Estimates for ideal, clean interfaces

We ran ML-predicted r²SCAN+rVV10 on PtSb(101̄0) (P6₃/mmc)/Ag₂ZnSnS₄(001) (I4̄2m) (remark: this method failed a lab check: work of separation) and found that its work of separation is 0.79 J m⁻². We ran ML-predicted r²SCAN+rVV10 on Pm-3m ZrIr3(111) on P-3m1 HfSe2(0001) (remark: this method failed a lab check: work of separation) and found that its work of separation is 1.36 J m⁻². We ran ML-predicted r²SCAN+rVV10 on Co₂B(110) (I4/mcm)/Ag(100) (Fm3̄m) and found that its work of separation is 2.94 J m⁻². We ran ML-predicted r²SCAN+rVV10 on Fd-3m LaMg2(111) on Fm-3m LaMg3(111) and found that its work of separation is 1.77 J m⁻². We ran ML-predicted r²SCAN+rVV10 on Th(111) (Fm3̄m)/PaN(100) (Fm3̄m) and found that its work of separation is 2.24 J m⁻². When CoSn₂(101) (I4/mcm)/Tm(0001) (P6₃/mmc) is calculated with ML-predicted r²SCAN+rVV10, the work of separation is 2.86 J m⁻². When NbAu₂(101̄1) (P6/mmm)/CaO(100) (Fm3̄m) is calculated with ML-predicted r²SCAN+rVV10 (remark: this method failed a lab check: work of separation), the work of separation is 1.15 J m⁻². When WC(101̄0) (P6̄m2)/CuBSe₂(110) (I4̄2d) is calculated with ML-predicted r²SCAN+rVV10 (remark: this method failed a lab check: work of separation), the work of separation is 1.31 J m⁻². When YH₂(111) (Fm3̄m)/TiB₂(0001) (P6/mmm) is calculated with ML-predicted r²SCAN+rVV10, the work of separation is 3.18 J m⁻². When I4/mmm NbPd3(112) on P6/mmm YGa2(10-11) is calculated with ML-predicted r²SCAN+rVV10, the work of separation is 3.05 J m⁻². When the interface between Ag(001) and Ta₂C(011̄2) is calculated with ML-predicted r²SCAN+rVV10 (remark: this method has passed no lab check, and failed one on pairs that react), the work of separation is 2.61 J m⁻². When Ti₂GaN(101̄1) (P6₃/mmc)/Ta(100) (Im3̄m) is calculated with ML-predicted r²SCAN+rVV10, the work of separation is 3.35 J m⁻². When Fd-3m Ge(110) on R-3m Bi2Te3(0001) is calculated with ML-predicted r²SCAN+rVV10, the work of separation is 0.38 J m⁻². When Rh₂P(111) (Fm3̄m)/Ba₂HfS₄(001) (I4/mmm) is calculated with ML-predicted r²SCAN+rVV10 (remark: this method failed a lab check: work of separation), the work of separation is 1.09 J m⁻². We ran ML-predicted r²SCAN+rVV10 on Re(0001) (P6₃/mmc)/ScAl₃(111) (Pm3̄m) and found that its work of separation is 3.99 J m⁻². We ran ML-predicted r²SCAN+rVV10 on Ni₂In₃(101̄0) (P3̄m1)/BaMg₂As₂(0001) (P3̄m1) (remark: this method failed a lab check: work of separation) and found that its work of separation is 1.36 J m⁻². We ran ML-predicted r²SCAN+rVV10 on GeTe(110) (Fm3̄m)/SrCl₂(111) (Fm3̄m) and found that its work of separation is 0.27 J m⁻². When TaTe₄(100) (P4/mcc)/HfN(100) (Fm3̄m) is calculated with ML-predicted r²SCAN+rVV10, the work of separation is 1.16 J m⁻². We ran ML-predicted r²SCAN+rVV10 on P-3m1 HfTe2(0001) on P21/m PbTi3O7(001) (remark: this method failed a lab check: work of separation) and found that its work of separation is 0.46 J m⁻². When Ti₂AlC(0001) (P6₃/mmc)/Nb₂C(100) (Pnma) is calculated with ML-predicted r²SCAN+rVV10, the work of separation is 3.38 J m⁻². We ran ML-predicted r²SCAN+rVV10 on CuAu(101) (P4/mmm)/Au(111) (Fm3̄m) and found that its work of separation is 2.48 J m⁻². We ran ML-predicted r²SCAN+rVV10 on Pd₃S(110) (Cmcm)/TaMoN(001) (P4/nmm) and found that its work of separation is 1.9 J m⁻². We ran ML-predicted r²SCAN+rVV10 on Cu(111) (Fm3̄m)/CaMg₂Sb₂(0001) (P3̄m1) (remark: this method failed a lab check: work of separation) and found that its work of separation is 1.45 J m⁻². When Cu₂SnS₃(010) (Cc)/ZnO(112̄0) (P6₃mc) is calculated with ML-predicted r²SCAN+rVV10, the work of separation is 0.73 J m⁻².